Rough figures, taken from calculations and perturbed at random.

In the approximate HSE06 + SOC description of the junction between ZnMgS (37.5% Zn) and AlPSb (18.75% Sb) grown on Ge(110) (remark: this method failed a lab check: barrier for electrons), the ΔEc (AlP₀.₈₁₂₅Sb₀.₁₈₇₅ relative to Zn₀.₃₇₅Mg₀.₆₂₅S) is -0.39 eV.
We report the approximate r2SCAN E(+/0) - E_VBM for the Mg_Al-V_La complex in rhombohedral AlLaO₃ (R-3c, rhombohedral) (remark: the host may rearrange around Mg_Al–v_La(+1); a lower state of Mg_Al–v_La(+1) may be missing; the host may rearrange around Mg_Al–v_La(0)) as 0.00 eV.
Approximate HSE06 pairing energy (neutral pair from neutral constituents, positive = bound) for F on O's site next to interstitial H in wurtzite BeO (P63mc): about 4.71 eV.
We report the approximate r2SCAN+rVV10 with HSE06 band edges ΔEc (SnTe relative to ZrO₂) for the SnTe(100)/polar orthorhombic ZrO₂(100) heterojunction as -1.4 eV.
Checked the approximate r2SCAN+rVV10 with HSE06 band edges ΔEv (MoSi₂N₄ relative to GaGeTe) for a GaGeTe/MoSi₂N₄ van der Waals heterostructure (remark: this method failed a lab check: barrier for holes) and got -0.5 eV.
The table lists the approximate r2SCAN average segregation energy per defect for a Σ5(310) grain boundary in Mo with B in hole 1 as -3.81 eV.
Within the approximate r2SCAN+rVV10 approximation, the work of separation W_sep for R-3m BaNiF6(11-20) on F-43m AlSb(100) takes the value about 2.6 J m⁻².
The approximate HSE06 functional places the pairing energy (neutral pair from neutral constituents, positive = bound) for the La_Hf-Sc_Hf complex in monoclinic ZrHfO₄ (Pc, monoclinic, atomically ordered alloy) (remark: the host may rearrange around La_Hf–Sc_Hf(0)) at about 1.03 eV.
[approximate r2SCAN+rVV10] The work of separation W_sep for Sb₂S₃(100) on top of orthorhombic perovskite BaTiO₃(010) is 0.9 J m⁻².
Approximate r2SCAN (VASP, relaxed, force limit: 0.01) energy of segregation from the bulk for the Sb-for-Si substitution at plane 2, site 1 (4-fold coordinated by Si) in a-Co₀.₅₀Si₀.₅₀-on-Si contact sample 4: about -0.8 eV.
The short answer is that the approximate HSE06 pairing energy (neutral pair from neutral constituents, positive = bound) for B on Si's site next to B on Si's site in diamond cubic Si (Fd-3m) is -0.3 eV.
